Machine-learning estimates, not calculations

[ML-predicted r²SCAN+rVV10] Im-3m V(111) on Pnma GeS(001) (remark: this method failed a lab check: work of separation): work of separation = 4.16 J m-2
[ML-predicted r²SCAN+rVV10] fcc Th(110) grown on trigonal Ge₂Sb₂Te₅(0001) (remark: this method failed a lab check: work of separation): work of separation = 2.67 J m-2